Within ML-DFT-HSE06, CaMn₂F₆ in P4₂/mnm is found to have an optical anisotropy Δn of 0.024.
Within ML-DFT-HSE06, Mg₉Sb₄Se₁₃S₂ in C2/m is found to have an optical anisotropy Δn of 0.444.
Within ML-r²SCAN+U and HSE06, manganese metavanadate in C2/c is found to have an optical anisotropy Δn of 0.137.
AgHg2BS4 in Pmn21 was studied in ML-DFT-HSE06, where its optical anisotropy Δn equals 0.121.
Within ML-DFT-HSE06, Ba₃(BiO₃)₂ in R3̄c is found to have an optical anisotropy Δn of 0.091.
ordered Mg₀.₅Cd₀.₅GeAs₂ in I4̄ was studied in ML-r²SCANh, of the electrons alone, at long wavelengths, where its optical anisotropy Δn equals 0.043.
Within ML-DFT-HSE06, Li3SiH4 in Cmcm is found to have an optical anisotropy Δn of 0.320.
MgMo₂O₄ in I4₁/a was studied in ML-DFT-HSE06, where its optical anisotropy Δn equals 0.078.
Y₂Ni₂O₅ in Pna2₁ was studied in ML-DFT-HSE06, where its optical anisotropy Δn equals 0.057.
Within ML-r²SCAN and r²SCAN+rVV10, ZrP₂Se₇ in Fddd is found to have an optical anisotropy Δn of 0.378.
Within ML-r²SCAN and r²SCAN+rVV10, CeTmSe3 in Pnma is found to have an optical anisotropy Δn of 0.064.
Pd(TaO4)F in C2/c was studied in ML-DFT-HSE06, where its optical anisotropy Δn equals 0.524.
Within ML-DFT-r2SCAN, CdRh₂S₄ in Fd3̄m is found to have an optical anisotropy Δn of 0.000.
Within ML-DFT-HSE06, tricalcium tungstate in R3̄ is found to have an optical anisotropy Δn of 0.028.
Cd4ThO6 in R-3c was studied in ML-DFT-HSE06, where its optical anisotropy Δn equals 0.021.
Within ML-DFT-r2SCAN, AgIn5Se4S4 in P-42m is found to have an optical anisotropy Δn of 0.027.
Within ML-PBEsol+U, Cu₂S₂O₇ in C2/c is found to have an optical anisotropy Δn of 0.067.
Within ML-r²SCAN, of the electrons alone, at long wavelengths, WUO₆ in P1̄ is found to have an optical anisotropy Δn of 0.191.
Li3NbGe4 in P-43m was studied in ML-DFT-r2SCAN, where its optical anisotropy Δn equals 0.031.
Sr8ZrSiN8 in Cc was studied in ML-r²SCAN, of the electrons alone, at long wavelengths, where its optical anisotropy Δn equals 0.056.
ordered Mg₀.₇₅Hg₀.₂₅Te in P4̄3m was studied in ML-r²SCAN, of the electrons alone, at long wavelengths, where its optical anisotropy Δn equals 0.008.
Sr₄Cd₃O₈Cl₂ in I4/mmm was studied in ML-DFT-HSE06, where its optical anisotropy Δn equals 0.022.
Within ML-DFT-r2SCAN, Yb₃SbO₇ in Cmcm is found to have an optical anisotropy Δn of 0.029.
Within ML-r²SCANh, of the electrons alone, at long wavelengths, ordered Sn₀.₅Ge₀.₅S in Pmc2₁ is found to have an optical anisotropy Δn of 0.176.